{"formula": "interface between FeGe and 3C-SiC(001)", "xc": "ML-r2SCAN with HSE06 band edges", "remark": "this method failed a lab check", "φBn [eV]": 0.4}